Nb3W2Si3C (P63/mcm, #193), (11-20)-oriented surface; ML-RPBE; adsorption energy of CO by RPBE: -1.44 eV
InxGa1−xSb (x = 0.0625)–AlAs heterointerface on InP(001); ML-HSE06+SOC (remark: this method failed a lab check); hole barrier from the first layer into the second: 1.33 eV
yttrium scandium manganese silicide YSc3Mn12Si4 (Pnma, #62); ML-DFT-r2SCAN; formation energy: -0.36 eV per atom
amorphous As8Ge42Se21Te29; ML-r2SCAN+D3 (remark: a learned potential made the glass); estimated gap without tail states: 1.12 eV
amorphous Si0.57La0.4Ta0.03O1.815; ML-r2SCAN+rVV10 (remark: a learned potential made the glass); formation energy: -3.34 eV/atom
lanthanum rhodium antimonide La8RhSb2 (C2/m, #12); ML-DFT-r2SCAN; estimated band gap: 0.00 eV
lanthanum thallium bismuth oxide LaTl2BiO6 (P-1, #2); ML-DFT-HSE06; estimated band gap: 1.93 eV
Al7Ag7Bi2C14O45 (P212121, #19); ML-DFT-r2SCAN; static dielectric constant: 9.4
R-3c TeO3(01-12) on Pnma GeSe(100); ML-r2SCAN+rVV10 with HSE06 band edges; valence offset (film less substrate): -2.61 eV
MgY2Si3O10 (P21/m, #11), 300 K; ML-DFT-r2SCAN; isotopically pure lattice thermal conductivity: 5.1 W/(m K)
BaPO3F (P21/c), neutral Ba vacancy, Ba-rich; ML-DFT-r2SCAN; formation energy: 12.51 eV
Pt2HfSi (Cmcm), Si migration by the interstitial mechanism, path: the easiest; ML-r2SCAN on a learned potential's paths; migration barrier: 0.96 eV
Sc-Mg-In compound ScMg2In4 (Cmmm, #65); ML-DFT-r2SCAN; plasma frequency: 5.09 eV
Ti3Si2O10 (C2/m, #12); ML-DFT-r2SCAN; mean lattice thermal conductivity with one isotope of each element at 300 K by the Boltzmann equation in r2SCAN: 6.1 W/(m K)
a-SiO2/(Li,La)Ox/a-HfO2 (Li:La = 50:50 in the interlayer); ML-DFT-r2SCAN (remark: a learned potential made the glass; this method failed a lab check; the HfO2 is largely crystalline); threshold shift: -0.775 V
Ca-Al-Ga-Rh compound Ca2AlGaRh6 (Fdd2, #43), neutral missing calcium atom (VCa), in the calcium-rich limit; ML-DFT-r2SCAN; formation energy: 3.86 eV